Machine-learning estimates, not calculations

- BeO, Ge_Be bound to a nearest-neighbour Be vacancy in charge state 0, wurtzite: surrogate r2SCAN migration barrier 2.36 eV
- ZnTe, +2 state of W_Zn–V_Zn pair, zinc-blende: surrogate r2SCAN migration energy 1.79 eV
- BAs [F-43m], Zr_B + V_B complex in charge state -2, zinc-blende: ML-estimated r2SCAN kinetic barrier to long-range diffusion 3.73 eV
- TiO2 [I41/amd], Ga_O–V_O complex in charge state +1, anatase: ML-predicted HSE06 migration energy 2.42 eV
- CdTe, S atom at an interstitial site in the -2 charge state, zinc-blende: ML-r2SCAN hopping barrier for long-range diffusion 1.06 eV
- polar orthorhombic HfO2, N_O–V_O complex, q = +3: estimated r2SCAN migration barrier 1.17 eV
- bcc W, Na substituting W and migrating via a W vacancy: surrogate r2SCAN rate-limiting migration barrier 2 eV
- zinc-blende GaP, interstitial O in charge state -2: ML-estimated HSE06 energy barrier for diffusion (excluding formation) 1.76 eV
- LiTaO3, Te interstitial [0], rhombohedral: ML-predicted r2SCAN hopping barrier for long-range diffusion 0.88 eV
- SnO2, -5 state of vacancy-assisted Lu on Sn sites (with V_Sn), rutile: ML-r2SCAN diffusion barrier 3.06 eV
- GaN, I on N moving with a neighbouring V_N with charge +3, wurtzite: ML-predicted r2SCAN migration barrier 4.05 eV
- θ-Al2O3, Mn atom at an interstitial site with charge +3: ML-estimated r2SCAN rate-limiting migration barrier 0.9 eV